Neural-network predictions for materials that may not exist

Compound & Space group & System & Functional & Remark & Result \\
\hline
amorphous Al$_{0.55}$Si$_{0.25}$Ba$_{0.13}$Sc$_{0.07}$O$_{1.56}$ & - & - & ML-r²SCAN+rVV10 & a learned potential made the glass & formation energy per atom -3.23 eV/atom \\
MoMnRu6 & P-6m2 & - & ML-r²SCAN & - & modulus of rigidity 150 GPa \\
CdSnP2 & I-42d & P on Cd's site & ML-r²SCAN+rVV10 with HSE06 band edges & further charges may be stable & charge-state transition level (+/0) referenced to the VBM 1.01 eV \\
γ′-Cu$_{3}$Al(100) contact on cubic calcium oxide (100) & - & - & ML-r²SCAN+rVV10 with HSE06 band edges & this method failed a lab check & Schottky barrier Φ$_{n}$ 2.38 eV \\
amorphous Ta54Ti34Ir12 oxide & - & - & ML-r²SCAN with HSE06's shift & a learned potential made the glass; this method failed a lab check & estimated optical band gap (Tauc) 4.09 eV \\
La2WC2 & P42/mnm & - & ML-r²SCAN & - & modulus of rigidity 63 GPa \\
Ra2PbThO6 & R-3 & - & ML-r²SCAN & - & estimated electronic band gap 2.79 eV \\
rhombohedral Ge$_{8}$Te$_{3}$ & #166 & (0001) slab & ML-r²SCAN+rVV10 & - & surface energy per unit area 0.24 J/m^2 \\
P-3m1 TiSe2(0001) on Pnnm In4Se3(010) & - & - & ML-r²SCAN+rVV10 with HSE06 band edges & this method failed a lab check & Schottky barrier Φ$_{n}$ 0.70 eV \\
tetragonal SnLa$_{2}$Se & #123 & - & ML-r²SCAN+rVV10 & - & formation energy from the elements -1.58 eV/atom \\
amorphous Se$_{0.44}$Sb$_{0.26}$Bi$_{0.22}$In$_{0.08}$ & - & - & ML-r²SCAN+rVV10 & a learned potential made the glass & gravimetric density 6.09 g cm⁻³ \\
YRhInAl4 & P4/mmm & - & ML-r²SCAN & - & estimated electronic band gap 0.00 eV \\